Compound  Symmetry  Functional  Remark  Estimated band gap with spin-orbit coupling [eV]
La2GeSnTe5  No. 2  ML-r²SCAN  -  0.80
TlY2BiO7  No. 5  ML-HSE  -  2.34
Sn2Ge6Bi5Te15As8  No. 160  ML-r²SCAN  -  0.00
yttrium oxytelluride  No. 194  ML-HSE  -  1.17
Tm3In4Ga8  No. 12  ML-r²SCAN  4f levels left out  0.00
LaCrS4Cl  P21/c  ML-r2SCAN+U  -  1.16
AcBiAl2O6  No. 12  ML-HSE  -  3.84
RbGaS2  No. 15  ML-HSE  -  4.00